Machine-learning estimates, not calculations

[surrogate HSE06] monoclinic HfO2, nearest-neighbor pair of N replacing an O atom and As in place of one Hf atom: equilibrium binding energy at the conduction band's bottom = -0.63 eV
[ML-HSE06] rhombohedral LaAlO3 in R-3c, substitutional Mg on the Al site immediately neighbouring Si on the La sublattice: binding energy (attraction positive) for Mg_Al(0) + Si_La(+2) → Mg_Al–Si_La(+2) = 0.72 eV
[ML-HSE06] silicon, one Fe atom in an interstitial position in the first coordination shell of a single Be atom replacing Si: binding energy (positive if they attract) (between neutral defects) = 2.29 eV
[ML-HSE06] wurtzite GaN in P63mc, Sn_Ga-Be_i pair: binding energy for all-neutral constituents = 0.06 eV